Estimates from a network trained on simulations for materials that may not exist (not simulated directly):

ML-r2SCAN predicts that NaP5 (Pnma) has a shear modulus μ of 15.6 GPa.
ML-r2SCAN gives LaTh2Mn2Si2 (Immm) a shear modulus μ of 41.5 GPa.
ML-r2SCAN predicts that Mg3Ga2Au12Se2 (P21) has a shear modulus μ of 23.2 GPa.
ML-r2SCAN+U predicts that NiSeO2 (P1) has a shear modulus μ of 23.6 GPa.